Q: What does ML-r²SCAN give for monoclinic Mg2Si5O12 (P2/c, no. 13)?
A: The electron effective mass is 0.51 m0.

Q: What does ML-r²SCAN give for trigonal KZnInF6 (P-31c, no. 163)?
A: The electron effective mass is 0.63 m0.